Neural-network predictions for real and hypothetical materials (not first-principles results).

ML-r²SCAN predicts that the La3Cr–HfO2 interface (remark: a learned potential made the glass) has a work of separation W_sep without relaxation of 3.10 J m-2.
ML-r²SCAN gives the Be3Pt–Al2O3 interface (remark: a learned potential made the glass) a work of separation W_sep without relaxation of 2.92 J m-2.
ML-r²SCAN predicts that Ir3Ca on amorphous HfSiO4 (remark: a learned potential made the glass) has a work of separation W_sep without relaxation of 1.68 J m-2.
ML-r²SCAN predicts that the Hf3Pd–HfO2 interface (remark: a learned potential made the glass) has a work of separation W_sep without relaxation of 3.70 J m-2.